| formula | functional | remark | result |
|---|---|---|---|
| trigonal La2O3(0001)/tetragonal HfO2(001) heterostructure | ML-r2SCAN+rVV10 with HSE06 band edges | - | valence band offset ΔE_v (positive if lower in HfO2) 1.1 eV |
| Aea2 Si2CN4(100) on Fm-3m LiBr(110), fit 3 | ML-r2SCAN+rVV10 with HSE06 band edges | - | valence band offset ΔE_v (positive if lower in LiBr) -0.2 eV |
| orthorhombic MgGeN2(010)/cubic InSb(110) heterostructure | ML-r2SCAN+rVV10 with HSE06 band edges | - | valence band offset ΔE_v (positive if lower in InSb) -2.0 eV |
| c-BN(110)/tetragonal BaSrTi2O6(110) [perovskite (100)] heterostructure | ML-r2SCAN+rVV10 with HSE06 band edges | - | valence band offset ΔE_v (positive if lower in BaSrTi2O6) 0.8 eV |
| rhombohedral Ga2O3(0001)/cubic ZrO2(111) heterostructure, fit 2 | ML-r2SCAN+rVV10 with HSE06 band edges | - | valence band offset ΔE_v (positive if lower in ZrO2) 0.3 eV |
| orthorhombic GeSe(100)/orthorhombic Bi2GeO5(110) heterostructure, fit 2 | ML-r2SCAN+rVV10 with HSE06 band edges | - | valence band offset ΔE_v (positive if lower in Bi2GeO5) 2.2 eV |
| orthorhombic Pb3O4(110)/cubic Mg2Sn(111) heterostructure | ML-r2SCAN+rVV10 with HSE06 band edges | - | valence band offset ΔE_v (positive if lower in Mg2Sn) -1.9 eV |
| orthorhombic SrCaSi(100)/orthorhombic Ta3N5(001) heterostructure, fit 3 | ML-r2SCAN+rVV10 with HSE06 band edges | - | valence band offset ΔE_v (positive if lower in Ta3N5) 1.8 eV |
| P2/c ZnWO4(010) on Pbcm TlF(100) | ML-r2SCAN+rVV10 with HSE06 band edges | - | valence band offset ΔE_v (positive if lower in TlF) -1.5 eV |
| orthorhombic BaSiN2(010)/cubic ZnSe(110) heterostructure | ML-r2SCAN+rVV10 with HSE06 band edges | - | valence band offset ΔE_v (positive if lower in ZnSe) 2.1 eV |
| orthorhombic TlF3(010)/β-SiB3(010) heterostructure | ML-r2SCAN+rVV10 with HSE06 band edges | - | valence band offset ΔE_v (positive if lower in SiB3) -3.0 eV |
| tetragonal CdZnTe2(100) [zincblende (110)]/cubic CaO(100) heterostructure | ML-r2SCAN+rVV10 with HSE06 band edges | - | valence band offset ΔE_v (positive if lower in CaO) 1.3 eV |
| scheelite-type ZrGeO4(001)/trigonal MgO2H2(0001) heterostructure | ML-r2SCAN+rVV10 with HSE06 band edges | - | valence band offset ΔE_v (positive if lower in MgO2H2) -2.3 eV |
| rhombohedral Ga2O3(10-11)/orthorhombic GeSe(001) heterostructure | ML-r2SCAN+rVV10 with HSE06 band edges | - | valence band offset ΔE_v (positive if lower in GeSe) -3.5 eV |
| cubic LiCl(100)/trigonal Li2ZrF6(10-10) heterostructure | ML-r2SCAN+rVV10 with HSE06 band edges | - | valence band offset ΔE_v (positive if lower in Li2ZrF6) 3.2 eV |
| anti-bixbyite Mg3P2(110)/tetragonal AlGaAs2(112) [zincblende (110)] heterostructure | ML-r2SCAN+rVV10 with HSE06 band edges | - | valence band offset ΔE_v (positive if lower in AlGaAs2) -1.0 eV |
| anti-bixbyite Mg3P2(110)/hexagonal WS2(0001) heterostructure | ML-r2SCAN+rVV10 with HSE06 band edges | - | valence band offset ΔE_v (positive if lower in WS2) 0.1 eV |
| monoclinic Sr2B2O5(001)/rhombohedral RbSmSe2(11-20) heterostructure | ML-r2SCAN+rVV10 with HSE06 band edges | 4f levels left out | valence band offset ΔE_v (positive if lower in RbSmSe2) -2.2 eV |
| Ruddlesden-Popper Ca3Ti2O7(100)/perovskite KMgH3(110) heterostructure | ML-r2SCAN+rVV10 with HSE06 band edges | - | valence band offset ΔE_v (positive if lower in KMgH3) -0.7 eV |
| P-4m2 InGaP2(100) [zincblende (110)] on Fm-3m SnTe(100) | ML-r2SCAN+rVV10 with HSE06 band edges | - | valence band offset ΔE_v (positive if lower in SnTe) -1.0 eV |
| cubic BP(110)/orthorhombic Ca2Ge(100) heterostructure | ML-r2SCAN+rVV10 with HSE06 band edges | - | valence band offset ΔE_v (positive if lower in Ca2Ge) -1.1 eV |
| monoclinic ZnAs2(100)/trigonal BaMg2Sb2(0001) heterostructure | ML-r2SCAN+rVV10 with HSE06 band edges | - | valence band offset ΔE_v (positive if lower in BaMg2Sb2) 0.1 eV |
| emplectite BiCuS2(100)/rhombohedral GeTe(11-20) heterostructure | ML-r2SCAN+rVV10 with HSE06 band edges | - | valence band offset ΔE_v (positive if lower in GeTe) -0.6 eV |
| orthorhombic KAs(001)/cubic RbBr(100) heterostructure | ML-r2SCAN+rVV10 with HSE06 band edges | - | valence band offset ΔE_v (positive if lower in RbBr) 4.1 eV |
| cubic C(100)/hexagonal CuI(10-10) heterostructure | ML-r2SCAN+rVV10 with HSE06 band edges | - | valence band offset ΔE_v (positive if lower in CuI) -0.9 eV |
| rhombohedral SrCeN2(10-14)/tetragonal ThOS(001) heterostructure | ML-r2SCAN+rVV10 with HSE06 band edges | - | valence band offset ΔE_v (positive if lower in ThOS) 1.4 eV |
| Pnma BaCu2S2(101) on C2/c VS4(11-1) | ML-r2SCAN+rVV10 with HSE06 band edges | - | valence band offset ΔE_v (positive if lower in VS4) 0.6 eV |
| cubic YN(100)/rhombohedral LaAlO3(10-14) heterostructure, fit 2 | ML-r2SCAN+rVV10 with HSE06 band edges | - | valence band offset ΔE_v (positive if lower in LaAlO3) 3.1 eV |
| Cmcm Al2TiO5(011) on P213 FeSi(100) | ML-r2SCAN+rVV10 with HSE06 band edges | - | valence band offset ΔE_v (positive if lower in FeSi) -3.0 eV |
| rhombohedral Ge4As2Te7(0001)/cubic InP(110) heterostructure | ML-r2SCAN+rVV10 with HSE06 band edges | - | valence band offset ΔE_v (positive if lower in InP) 0.7 eV |
| orthorhombic Y3TaO7(010)/monoclinic Y2GeO5(110) heterostructure | ML-r2SCAN+rVV10 with HSE06 band edges | - | valence band offset ΔE_v (positive if lower in Y2GeO5) 1.0 eV |
| Fm-3m NaF(100) on P41212 SiO2(100) | ML-r2SCAN+rVV10 with HSE06 band edges | - | valence band offset ΔE_v (positive if lower in SiO2) -0.5 eV |